Predictions of a model fitted to DFT for materials that may not exist (not simulated directly):

We ran ML-r2SCAN meta-GGA on In4Ga3Sn (Pc) and found that its ε″ (interband, 0.5 eV) is 186.